Machine-learning estimates, not calculations

When P21/c Ca3WO6(10-1) on P21/c LaTaO4(100) is calculated with surrogate r2SCAN+rVV10, the work of separation is 1.25 J/m².
When I4/mmm MoSi2(001) on R-3m NaYS2(10-14) is calculated with surrogate r2SCAN+rVV10 (remark: this method failed a lab check: work of separation), the work of separation is 0.74 J/m².
When P-6m2 TaN(10-10) on Fd-3m LaMg2(100) is calculated with surrogate r2SCAN+rVV10, the work of separation is 2.18 J/m².
When β-Co(110) covered by orthorhombic SrSn(001) is calculated with surrogate r2SCAN+rVV10, the work of separation is 1.9 J/m².
When rhombohedral B₆P(10-11) covered by hexagonal Nd(0001) is calculated with surrogate r2SCAN+rVV10 (remark: this method failed a lab check: work of separation), the work of separation is 3.51 J/m².
When orthorhombic ScSi(111) covered by tetragonal MoO₂(100) is calculated with surrogate r2SCAN+rVV10, the work of separation is 2.43 J/m².
When cubic LaSn₃(100) covered by hexagonal Cr₂AlC(0001) is calculated with surrogate r2SCAN+rVV10, the work of separation is 3.39 J/m².
We ran surrogate r2SCAN+rVV10 on trigonal HfTe₂(0001) covered by tetragonal ZrAl₃(001) and found that its work of separation is 0.64 J/m².
We ran surrogate r2SCAN+rVV10 on tetragonal Zr₉S₂(001) covered by face-centered cubic Pd(111) and found that its work of separation is 4.92 J/m².
We ran surrogate r2SCAN+rVV10 on cubic CdSe(100) covered by pyrite-type PdAs₂(100) (remark: this method failed a lab check: work of separation) and found that its work of separation is 0.76 J/m².
When face-centered cubic Pb(110) covered by D8m W₅Si₃(110) is calculated with surrogate r2SCAN+rVV10, the work of separation is 2.08 J/m².
When rhombohedral KLaO₂(0001) covered by cubic HoTl(110) is calculated with surrogate r2SCAN+rVV10 (remark: this method failed a lab check: work of separation), the work of separation is 0.37 J/m².
We ran surrogate r2SCAN+rVV10 on tetragonal YSi₂(103) covered by cubic CoGa(110) and found that its work of separation is 2.34 J/m².
We ran surrogate r2SCAN+rVV10 on hexagonal Cd(10-11) covered by orthorhombic CuTe(001) and found that its work of separation is 0.56 J/m².
When orthorhombic La₂TiO₅(001) covered by tetragonal TaRu(111) is calculated with surrogate r2SCAN+rVV10 (remark: this method failed a lab check: work of separation), the work of separation is 2.71 J/m².
We ran surrogate r2SCAN+rVV10 on cubic RbI(110) covered by cubic FeRh(110) (remark: this method failed a lab check: work of separation) and found that its work of separation is 0.52 J/m².
We ran surrogate r2SCAN+rVV10 on face-centered cubic Pd(111) covered by tetragonal ZrS(001) and found that its work of separation is 2.33 J/m².
We ran surrogate r2SCAN+rVV10 on rhombohedral KLaTe₂(0001) covered by tetragonal WSi₂(110) (remark: this method failed a lab check: work of separation) and found that its work of separation is 0.35 J/m².
We ran surrogate r2SCAN+rVV10 on Pm-3m Ti3AlN(110) on Pm-3m CoGa(110) and found that its work of separation is 4.19 J/m².
We ran surrogate r2SCAN+rVV10 on cubic Cs₂PtCl₆(110) covered by t-HfO₂(100) and found that its work of separation is 0.44 J/m².
When cubic AlSb(110) covered by rhombohedral Ni₃Se₂(01-12) is calculated with surrogate r2SCAN+rVV10 (remark: this method failed a lab check: work of separation), the work of separation is 1.31 J/m².
We ran surrogate r2SCAN+rVV10 on Pm-3m PrMg(110) on I4/m Ti5Se4(100) and found that its work of separation is 1.19 J/m².
When orthorhombic OsP₂(010) covered by tetragonal NbAs(101) is calculated with surrogate r2SCAN+rVV10 (remark: this method failed a lab check: work of separation), the work of separation is 2.27 J/m².
We ran surrogate r2SCAN+rVV10 on hexagonal La(0001) covered by body-centered cubic Mo(111) and found that its work of separation is 3.2 J/m².